Please note that all values here are machine-learned estimates of the indicated method's results, not actual calculations or measurements. Some random noise has been added.

ML-predicted HSE06 | germanium-site oxygen neighboring silicon-site selenium in zinc-blende Si$_{0.5}$Ge$_{0.5}$ (chemically ordered alloy) | binding energy (positive if they attract) (between neutral defects) | 2.3 eV
Density functional theory with ML-predicted HSE06 puts the binding energy (positive if they attract) (between neutral defects) for the Co(i)–Co(Si) complex in zinc-blende Si0.5Ge0.5 (F-43m, #216, atomically ordered alloy) at about 1.8 eV.
What does ML-predicted HSE06 give for the Eb for neutral pair from neutral constituents (isolated defects minus complex) of the Sc–Mg complex (Sc_{Ge}–Mg_{Si}) in zinc blende Si0.5Ge0.5 (alloy in an ordered configuration)? 1.68 eV.
The ML-predicted HSE06 value of the binding energy of the complex for neutral defects (energy cost of separating the pair) for the aluminum-indium pair (Al_Si–In_Ge) in zinc-blende Si0.5Ge0.5 (an ordered alloy) is 0.5 eV.
As for a complex of one vacancy and three Ga on adjoining lattice sites in Si-I after capturing gold at an interstitial site (remark: all defects neutral), the interstitial trapping energy with ML-predicted HSE06 comes out at about 4.6 eV.
